ML-HSE06+SOC predicts that an InxGa1−xAs (x = 0.75)/In0.1875Al0.8125As0.5Sb0.5 heterostructure, pseudomorphic on AlAs0.25Sb0.75(001) (remark: this method failed a lab check) has a hole barrier from the first layer into the second of 0.01 eV. ML-HSE06+SOC gives a HgxZn1−xSe (x = 0.5625)/ZnTe heterostructure, pseudomorphic on InAs0.3125P0.6875(110) (remark: this method failed a lab check) a hole barrier from the first layer into the second of -0.56 eV. ML-HSE06+SOC predicts that a CdS1−xSex (x = 0.9375)/GaAs heterostructure, pseudomorphic on InP(001) (remark: this method failed a lab check) has a hole barrier from the first layer into the second of -0.86 eV. ML-HSE06+SOC predicts that an AlP1−xSbx (x = 0.75)/In0.875Ga0.125As0.5625P0.4375 heterostructure, pseudomorphic on Zn0.6875Mg0.3125Se(001) (remark: this method failed a lab check) has a hole barrier from the first layer into the second of 0.38 eV. ML-HSE06+SOC gives an InxGa1−xAs (x = 0.125)/AlAs heterostructure, pseudomorphic on InP(001) (remark: this method failed a lab check) a hole barrier from the first layer into the second of 0.54 eV. ML-HSE06+SOC gives a ZnxMg1−xSe (x = 0.875)/ZnSe1−xTex (x = 0.1875) heterostructure, pseudomorphic on GaAs(001) (remark: this method failed a lab check) a hole barrier from the first layer into the second of -0.47 eV. ML-HSE06+SOC predicts that a ZnxCd1−xSe (x = 0.5)/MgS1−xTex (x = 0.5625) heterostructure, pseudomorphic on InAs(001) (remark: this method failed a lab check) has a hole barrier from the first layer into the second of 0.10 eV. ML-HSE06+SOC predicts that an InAs/Al0.25Ga0.75As0.3125Sb0.6875 heterostructure, pseudomorphic on ZnTe(001) (remark: this method failed a lab check) has a hole barrier from the first layer into the second of -0.39 eV.